Compound, Space group, Case, Theory, Remark, Result
Rb2C6O4Cl2·2H2O, P21/c, -, ML-r2SCAN and r2SCAN+rVV10, -, electronic permittivity 3.0
SrO2 (strontium peroxide), P-6m2, Cl atom occupying an O lattice site (ClO), ML-r2SCAN with HSE06 band edges, further charges may be stable, transition level above valence band (0/-1) 1.6 eV
Hf4Zn2CuGe2O15, C2/c, -, ML-DFT-r2SCAN, -, static permittivity 16
BaCr on amorphous ZrO2 with 2 O/nm² between them, -, -, ML-DFT-r2SCAN, a learned potential made the glass; this method failed a lab check, effective work function 3.5 eV
Ca3Ir4V4, I-43m, -, ML-DFT-r2SCAN, -, bulk modulus 137 GPa
film of LaS on CdS(000-1), -, -, ML-r2SCAN with HSE06 band edges, this method failed a lab check, electron barrier 0.2 eV
Pb(111)/LiTaO3(10−10) interface, -, -, ML-r2SCAN+rVV10, this method failed a lab check, work of separation 0.3 J/m²
CuAl2SrPbMg5, P1, "neutral vacancy on the Cu sublattice (VCu), Cu-rich conditions", ML-DFT-r2SCAN, -, defect formation energy 0.9 eV
(100) Ag2N2S surface, C2/m, from the bulk band edges, ML-DFT-HSE06, -, ionization energy 5.8 eV
Zn2ZrGeN4, P-3m1, -, ML-DFT-r2SCAN, -, static permittivity 53
(10-2) TaSi surface, C2/c, -, ML-DFT-r2SCAN, -, adsorption energy of H by r2SCAN -0.4 eV
C13H9N3O5, Pnma, -, ML-r2SCAN+rVV10, -, shear modulus 6 GPa
Pd2Sb3Te, P-3m1, (10-12) surface, ML-r2SCAN+rVV10, -, surface energy 0.6 J/m2
Sr16Np2Nb7N26, Cm, -, ML-MS2, -, estimated band gap 0.9 eV
film of Ni4B3 on 4H-SiC(000-1), -, -, ML-r2SCAN with HSE06 band edges, this method failed a lab check, electron barrier 1.1 eV
ZnSe/Zn0.875Cd0.125S0.1875Se0.8125 interface grown on ZnS0.5Se0.5(001), -, -, ML-HSE06 + spin-orbit coupling, this method failed a lab check, hole barrier from the first layer into the second 0.1 eV
TiTc2, P63/mmc, -, ML-DFT-r2SCAN, -, phonon-limited resistivity at 300 K 89 μΩ cm
KMgF3(100)/RuSi(110) interface, -, -, ML-r2SCAN+rVV10 with HSE06 band edges, -, valence offset (film less substrate) -5.1 eV
GdNbSiN4, Pna21, "(010) surface, from the bulk band edges", ML-DFT-r2SCAN, -, ionization energy 5.1 eV
I-42d ZnCN2(110) on Cmcm Gd3NbO7(111), -, -, ML-r2SCAN+rVV10 with HSE06 band edges, 4f levels left out, valence offset (film less substrate) 0.6 eV
Y2Ag6Ga, C2/m, -, ML-DFT-r2SCAN, -, bulk modulus 88 GPa
Ti8BN7, Fm-3m, -, ML-DFT-r2SCAN, -, estimated band gap 0.0 eV
film of La2Sn5 on InGaAs2(110), -, -, ML-r2SCAN with HSE06 band edges, this method failed a lab check, electron barrier -0.1 eV
(0001) Sc6UO12 surface, R-3, -, ML-r2SCAN+rVV10, -, ionization energy 6.8 eV
R-3m YOF(0001) on I4/mmm Ba4Sb2O(001), -, -, ML-r2SCAN+rVV10 with HSE06 band edges, -, valence offset (film less substrate) -4.5 eV
Ge2As4O9, P-3c1, -, ML-r2SCAN+U, -, mean electron mass 1.2 m_e
Ti4Mo2C3As3, C2/c, -, ML-DFT-r2SCAN, -, phonon-limited resistivity at 300 K 56 μΩ cm
ZrTi2SnC, P-4m2, -, ML-DFT-r2SCAN, -, shear modulus 69 GPa
non-crystalline 64.4SnO2–11.1In2O3–17.8SiO2–6.7ZrO2 (mol%), -, -, ML-DFT-r2SCAN, a learned potential made the glass, static dielectric constant 14
non-crystalline 30La2O3–23.8Al2O3–46.2HfO2 (mol%), -, -, ML-r2SCAN+rVV10, a learned potential made the glass, Young's modulus 107 GPa
Zr5Ge2Al, I4/mcm, -, ML-DFT-r2SCAN, -, estimated band gap 0.0 eV
In0.25Ga0.75As0.6875Sb0.3125/In0.0625Al0.375Ga0.5625As0.1875Sb0.8125 interface grown on InAs(001), -, -, ML-HSE06 + spin-orbit coupling, this method failed a lab check, electron barrier from the first layer into the second 0.8 eV